Estimates, from a fitted model

# ML-estimated Debye temperature [K]; ML-estimated Young's modulus [GPa]; ML-estimated volume per atom V₀ [Å^3]; ML-estimated thermal conductivity λ [W/(m K)]; ML-estimated formation enthalpy [eV/atom]
SiSnPd2 is 286 136 16.7 38.0 -0.54
ZrIn4C4 is 342 155 15.9 7.1 0.22
SmTaSi is 270 139 21 8.1 -0.62
CeMnAl is 249 82 21 3.18 -0.36
InRhSi is 328 155 16.7 16.5 -0.53
LaLiSb2 is 249 75 26 15.1 -1.01
Ta0.98V0.05Se2 is 201 68 22 4.40 -0.89
NdGe2Ir2 is 276 173 17.8 17.0 -0.82
AgYGe is 336 138 20 2.44 -0.70
Lu11Ta3Ir2O28 is 369 189 12.2 1.87 -3.30
DyO2Ge is 326 124 15.2 17.6 -2.69
CaRhSb5 is 232 83 26 5.6 -0.49
Ca3Ba2As4 is 245 63 29 1.32 -1.27
CrGd5 is 182 55 30 1.93 -0.03
PdIn5 is 186 59 23 33.6 -0.26
TiTaNbZrPd (Im-3m) is 261 140 18.0 21.2 -0.30